## amorphous Te$_{4}$Sb$_{8}$Se$_{79}$S$_{9}$
ML-r²SCAN+D3 results
remark: a learned potential made the glass
predicted E$_{g}$ (without band tails): 1.37 eV

## Sb impurity in HCP Co at T = 500 K
ML-DFT (r2SCAN) results
grain-boundary segregation free energy ΔG$_{seg}$: -0.61 eV

## amorphous SiO2/HfO2 with an oxide layer of 75% Li and 25% Gd
ML-DFT (r2SCAN) results
remark: a learned potential made the glass; this method failed a lab check; the HfO2 is largely crystalline
shift in threshold voltage: -0.772 V

## Pt$_{2}$P$_{3}$ in Pnma, no. 62, P/Pt site exchange, charge: 0
ML-DFT (r2SCAN) results
energy required to interchange two atoms on nearby lattice sites: 3.01 eV

## Ti$_{2}$SeTe$_{2}$ in P6$_{3}$/mmc, no. 194
ML-r²SCAN+D4 results
G-modulus: 23.2 GPa

## Cs$_{2}$RbSCl in Cmcm, no. 63
ML-r²SCAN+rVV10 results
m$_{h}$*: 3.4 m_0

## Sr(001)/CaF$_{2}$(111) interface
ML-r²SCAN+rVV10 results
remark: this method failed a lab check
work of interfacial separation per unit area: 0.35 J/m2

## CoIrGe in F$\bar{4}$3m, no. 216, (110) surface plane
ML-DFT (r2SCAN) results
E$_{vac}$ − E$_{F}$: 4.82 eV

## Sc4Ir3 in I4/mmm
ML-DFT (r2SCAN) results
plasma frequency ω$_{p}$: 3.46 eV

## cubic TiN(100)/orthorhombic Si$_{2}$N$_{2}$O(100) stack
ML-r²SCAN+rVV10 with HSE06 band edges results
remark: this method failed a lab check
Φ$_{Bn}$: 3.53 eV

## BiGa2AlSe6 in C2/c
ML-r²SCAN+rVV10 results
bulk elastic modulus: 21.6 GPa

## Ba$_{3}$La$_{4}$Te$_{8}$ in C2/m, no. 12, (101) surface plane
ML-RPBE results
DFT-RPBE adsorption energy E$_{ads}$ of N: 0.22 eV

## crystalline Ti$_{3}$Mo on a HfO$_{2}$ substrate, interfacial oxygen 2 nm⁻²
ML-DFT (r2SCAN) results
remark: a learned potential made the glass
unrelaxed interfacial separation energy per unit area: 3.90 J/m2

## Ba2GaNbO6 in Fm-3m, W on Nb's site, in the growth that favours it most
ML-r²SCAN with HSE06 band edges results
remark: further charges may be stable
defect formation energy E^f for a mid-gap Fermi level: -1.03 eV

## amorphous Ge$_{45}$P$_{7}$Se$_{38}$S$_{10}$
ML-r²SCAN+rVV10 results
remark: a learned potential made the glass
density (d): 4.39 g/cm³

## amorphous Ti$_{8}$Te$_{63}$Se$_{29}$
ML-r²SCAN+rVV10 results
remark: a learned potential made the glass
energy of formation from the elements: -0.06 eV/atom